formula & symmetry & case & method & remark & result \\
\hline
cubic BaNbO₃(100) grown on cubic Li₂Se(110) & - & - & ML-r2SCAN+rVV10 & this method failed a lab check & work of separation (WoS) 0.86 J/m^2 \\
La4In2N & I41/amd & - & ML-r2SCAN, from the Fermi surface & - & average unscreened plasma frequency 1.84 eV \\
K2NaAlGeS5 & P1 & - & ML-r2SCAN & - & bulk modulus 19.4 GPa \\
NiMoO₄ & P2/c & vacancy-mediated Ni self-diffusion, ion charge: 2, path: the easiest & ML-HSE06 on a learned potential's paths & - & Em 1.78 eV \\
Be(0001) on a δ-MoN-structured MoN(10−10) substrate & - & - & ML-r2SCAN+rVV10 & this method failed a lab check & interfacial cleavage energy 2.56 J/m^2 \\
Ba₄SrMn₄O₁₁ & C2/c & - & ML-HSE06 & without LO-TO splitting & highest Γ-point phonon frequency 690 cm^-1 \\
Ir(001) on a rock salt-structured KBr(001) substrate & - & - & ML-r2SCAN+rVV10 with HSE06 band edges & - & Ec − EF at the interface 2.58 eV \\
(120)-oriented TlIn₃Te₃ surface & Pnnm & - & ML-r2SCAN+rVV10 & - & surface energy per unit area 0.42 J/m^2 \\
amorphous 64.6BaO·32.8TeO₂·2.6Al₂O₃ & - & - & ML-r2SCAN with HSE06's shift & a learned potential made the glass; this method failed a lab check & estimated Tauc gap 3.77 eV \\
La3CuS5 & P63cm & (11-20) surface & ML-r2SCAN+rVV10 & - & ionization potential (IP) 4.86 eV \\
AuPdZnIn & Pmmm & - & ML-r2SCAN & - & ΔEf -0.35 eV per atom \\
HfZrO4 & P-1 & F on O's site & ML-r2SCAN with HSE06 band edges & further charges may be stable & (+1/0) CTL above the VBM 4.96 eV \\
a-(SiO₂)₀.₈₁(HfO₂)₀.₁(GeO₂)₀.₀₉ & - & - & ML-r2SCAN & a learned potential made the glass & static k value 4.63 \\
Nb3Ir8Zn & Cm & - & ML-r2SCAN & - & rigidity modulus 142 GPa \\
CsP₃O₈ & P-1 & - & ML-r2SCAN & - & clamped-ion dielectric permittivity ε(∞) 2.40 \\
TaIr on CdZnTe2(001) & - & - & ML-r2SCAN with HSE06 band edges & this method failed a lab check & Ec − EF at the interface 0.81 eV \\
Ca₆Sn₂NF & Fm-3m & - & ML-r2SCAN+rVV10 & - & mh* 0.144 m₀ \\
Si0.40625Ge0.59375/Sb0.96875Ca0.03125 on GaAs(001) & - & - & ML-HSE06+SOC & this method failed a lab check & Ev(Si₀.₄₀₆₂₅Ge₀.₅₉₃₇₅) - Ev(Sb₀.₉₆₈₇₅Ca₀.₀₃₁₂₅) -0.88 eV \\
Cs₂PbSe₃ & P-1 & - & ML-r2SCAN & - & estimated energy band gap 1.49 eV \\
a-SiO₂/a-HfO₂ (oxide layer: 75% Pr + 25% Cs) & - & - & ML-r2SCAN & a learned potential made the glass; this method failed a lab check; the HfO2 is largely crystalline & ΔVT -0.929 V \\
amorphous 61.5ZnO·26.8GeO₂·11.7La₂O₃ & - & - & ML-r2SCAN & a learned potential made the glass & static k value 14.7 \\
amorphous 30.2Y₂O₃·24.1Al₂O₃·18.1Ta₂O₅·27.6HfO₂ & - & - & ML-r2SCAN+rVV10 & a learned potential made the glass & gravimetric density 6.30 g/cm3 \\
(110)-oriented Ti₃CoZn₂ surface & P4/mmm & - & ML-r2SCAN & - & work function 4.26 eV \\
(110)-oriented Ga₅Ge₂Bi surface & Pm & - & ML-PBEsol & - & work function 4.24 eV \\
Sc₂ZnAg & C2/m & - & ML-LDA & - & rigidity modulus 36.5 GPa \\
a-B₀.₇Sr₀.₃O₁.₃₅ deposited on Ge & - & - & ML-r2SCAN with hybrid band edges & a learned potential made the glass; this method failed a lab check & conduction-edge offset (B₀.₇Sr₀.₃O₁.₃₅ minus Ge) 3.57 eV \\
bilayer CuTeBr & - & - & ML-r2SCAN+rVV10 & this method failed a lab check & reversible work of separation per unit interface area 0.318 J/m^2 \\
Sc₂Te₂Se & Cmc2₁ & - & ML-r2SCAN+rVV10 & without LO-TO splitting & highest Γ-point phonon frequency 268 cm^-1 \\
VGa8MoRu10 & C2/m & - & ML-r2SCAN & - & estimated energy band gap 0.00 eV \\
La3GeN2 & Cmcm & (010) surface & an ML model of the study of adsorption in HSE06 (starting from r2SCAN+rVV10's structures) & - & oxygen adsorption energy calculated with the HSE06 hybrid functional -1.60 eV \\
Hf₃Rb₂ & P4₂/mnm & - & ML-r2SCAN & - & rigidity modulus 9.0 GPa \\
Au(110) contact to ML SnO & - & - & ML-r2SCAN+rVV10 & - & work per unit area to rigidly separate the interface 1.25 J/m^2 \\